Approximate values: calculated results with some random noise added.

With exchange and correlation described by approximate HSE06 (VASP, unrelaxed), the Φ_Bn shift for the Sb-for-Si substitution at plane 3, site 1 (4-fold coordinated by Si) in a-Ni0.50Si0.50-on-Si contact sample 3 is about -1.0 eV.
For the B-for-Si substitution at plane 5, site 1 (4-fold coordinated by Si) in a-Ti0.50Si0.50-on-Si contact sample 17, the approximate r2SCAN (VASP, relaxed) Φ_Bn shift is 0.92 eV.
For the relative energy E_rel at the indium site in the 1st atomic plane of In0.5Ga0.5P (main interface site taken as zero) of Si in place of Ga or In at the interface of In0.5Ga0.5P on GaAs(001) (1.56×10¹⁴ per cm²), approximate DFT-r2SCAN yields about 0.0 eV.
According to approximate DFT-r2SCAN, the (2+/1+) thermodynamic transition level above the valence band edge for Bi on Si's site next to P on Si's site in diamond cubic Si (Fd-3m) equals about 0.54 eV.
Method: approximate r2SCAN+rVV10 with HSE06 band edges; property: valence-band edge of As2Se3 above that of InGaAs2; structure: P21/c As2Se3(010) on P-4m2 InGaAs2(100) [zincblende (110)]; value: about -0.9 eV.
Here the p-type SBH for NiSi2 deposited on Si(110), with La segregated at the interface (remark: this method failed its lab check) is given by approximate r2SCAN with HSE06 band edges as about 1.03 eV.
Approximate r2SCAN+rVV10 with HSE06 band edges puts the p-type SBH for a film of TiGe2(111) [Fddd] on K2Se3(110) [Cmc21] (remark: this method failed a lab check: a barrier's change between two metals on one substrate) at about 1.14 eV.
For reference, the approximate DFT-HSE06 impurity segregation energy (interface minus bulk Si0.75Ge0.25) for nitrogen substituted for germanium or silicon at the interface of Si0.75Ge0.25 grown on Si(001) (impurity sheet density 1.69×10¹⁴ cm⁻²) (remark: another sort of site lies lower; the alloy is an ordered stand-in; a nearly equal site gives another shift) is -0.03 eV.
For the transfer energy from bulk Si to bulk Si0.75Ge0.25 of antimony substituted for germanium or silicon at the interface of Si0.75Ge0.25 grown on Si(001) (impurity sheet density 1.69×10¹⁴ cm⁻²) (remark: the alloy is an ordered stand-in), approximate DFT-r2SCAN yields about -0.07 eV.
For a Cd0.0625Zn0.9375Te/Mg0.75Hg0.25Se heterostructure, coherently strained to (001)-oriented ZnSe0.0625Te0.9375, we find the approximate HSE06 with spin–orbit coupling valence-band edge of Zn0.9375Cd0.0625Te above that of Hg0.25Mg0.75Se to be about 1.13 eV.
Note that the approximate r2SCAN with HSE06 band edges p-type SBH for IrSi on Si(001), with segregated Se (remark: this method failed its lab check) is 0.7 eV.
For an Al0.75In0.25N/Al0.9375In0.0625N heterostructure, coherently strained to (0001)-oriented GaN, the conduction-band edge of In0.0625Al0.9375N above that of In0.25Al0.75N at the approximate HSE06 with spin–orbit coupling level of theory is 0.61 eV.
The lowest site segregation energy ΔE_seg that approximate DFT-r2SCAN assigns to N dissolved in Au at 650 K is -0.75 eV.
Approximate DFT-HSE06 pair binding energy (neutral defects, > 0 is attractive) for Ca on Ga's site next to a vacancy of Ga in wurtzite GaN (P63mc) (remark: the host may rearrange around Ca_Ga–v_Ga(0); Ca_Ga–v_Ga can rearrange into a lower defect): about 2.26 eV.
For beryllium substituted for aluminum or gallium at the interface between Al0.25Ga0.75N and the GaN(0001) substrate (impurity sheet density 2.85×10¹⁴ cm⁻²), approximate DFT-r2SCAN gives the relative energy for Ga-site substitution in the 5th GaN atomic layer (main interface site taken as zero) as about -0.02 eV.
Approximate LDA (Quantum ESPRESSO, on a learned potential's structure, mesh ang: 48) puts the segregation energy per defect for Rh Σ3(111) GB + H (interstitial, site 1) at 0.0 eV.
The value we adopt for the approximate DFT-HSE06 partition energy E_part (in In0.5Ga0.5As − in InP) of manganese substituted for gallium or indium at the interface between In0.5Ga0.5As and the InP(001) substrate (impurity sheet density 1.43×10¹⁴ cm⁻²) is about -0.1 eV.
If you need the migration energy barrier along the [0 0 1] direction for Mg hopping between interstitial positions in α-quartz germanium dioxide (P3121, doubly positive), approximate DFT-HSE06 gives about 0.3 eV.
